Surrogate-model predictions

| Compound | Functional | Remark | Work of separation [J/m²] |
|---|---|---|---|
| P-3m1 Pr2O2S(0001) on P-43n Ag3PO4(110) | ML-estimated r2SCAN+rVV10 | - | 1 |
| Sr(111)/Co-ended FeSi-type CoSi(111) | ML-estimated r2SCAN+rVV10 | this method has passed no lab check, and failed one on pairs that react | 2.17 |
| film of bcc Mo(110) on C15 YPt2(111) | ML-estimated r2SCAN+rVV10 | - | 4.19 |
| film of tetragonal MnIr(112) on AuCu3-type TmIn3(110) | ML-estimated r2SCAN+rVV10 | - | 3.03 |
| film of bcc Na(110) on hexagonal Pt2B(10-10) | ML-estimated r2SCAN+rVV10 | - | 1.97 |
| P-3m1 Sb2Te(0001) on P63/mmc K3As(10-10) | ML-estimated r2SCAN+rVV10 | this method failed a lab check: work of separation | 0.39 |
| film of orthorhombic Ca2Sn(001) on hexagonal AlN(11-20) | ML-estimated r2SCAN+rVV10 | - | 1.27 |
| film of orthorhombic BiF3(010) on monoclinic HfO2(11-1) | ML-estimated r2SCAN+rVV10 | - | 1.37 |